Properties predicted by machine learning (not calculations):

When the InGaAs (50% In)/In$_{0.25}$Ga$_{0.75}$P$_{0.375}$Sb$_{0.625}$ heterojunction, coherently strained to (001)-oriented GaAs is calculated with ML-HSE06 with spin–orbit coupling (remark: this method failed a lab check), the ΔE$_{v}$ (In$_{0.5}$Ga$_{0.5}$As relative to In$_{0.25}$Ga$_{0.75}$P$_{0.375}$Sb$_{0.625}$) is -0.57 eV.
We ran ML-HSE06 with spin–orbit coupling on the Zn$_{0.375}$Cd$_{0.625}$S$_{0.0625}$Se$_{0.9375}$/Hg$_{0.375}$Zn$_{0.25}$Cd$_{0.375}$S$_{0.75}$Te$_{0.25}$ heterojunction, coherently strained to (001)-oriented In$_{0.25}$Al$_{0.75}$As (remark: this method failed a lab check) and found that its ΔE$_{v}$ (Zn$_{0.375}$Cd$_{0.625}$S$_{0.0625}$Se$_{0.9375}$ relative to Hg$_{0.375}$Zn$_{0.25}$Cd$_{0.375}$S$_{0.75}$Te$_{0.25}$) is -0.29 eV.
When the GaPSb (75% Sb)/HgMgSe (12.5% Hg) heterojunction, coherently strained to (001)-oriented InP is calculated with ML-HSE06 with spin–orbit coupling (remark: this method failed a lab check), the ΔE$_{v}$ (GaP$_{0.25}$Sb$_{0.75}$ relative to Hg$_{0.125}$Mg$_{0.875}$Se) is 1.96 eV.
We ran ML-HSE06 with spin–orbit coupling on the In$_{0.5625}$Ga$_{0.4375}$P$_{0.9375}$Sb$_{0.0625}$/In$_{0.5}$Ga$_{0.5}$As$_{0.875}$Sb$_{0.125}$ heterojunction, coherently strained to (001)-oriented AlAs (remark: this method failed a lab check) and found that its ΔE$_{v}$ (In$_{0.5625}$Ga$_{0.4375}$P$_{0.9375}$Sb$_{0.0625}$ relative to In$_{0.5}$Ga$_{0.5}$As$_{0.875}$Sb$_{0.125}$) is -0.59 eV.